- BaBiK in P63/mmc, no. 194, (0001) face: ML-r2SCAN ionization energy 2.2 eV
- rubidium hexafluoroniobate (RbNbF6) in Fm-3m, no. 225, (110) face: ML-r2SCAN ionization energy 9.7 eV
- Cs2Ge2O6Rh in R-3m, no. 166, (01-18) face: ML-r²SCAN+rVV10 ionization energy 3.5 eV
- F2SSr2 in I4/mmm, no. 139, (103) face: ML-r2SCAN ionization energy 3.8 eV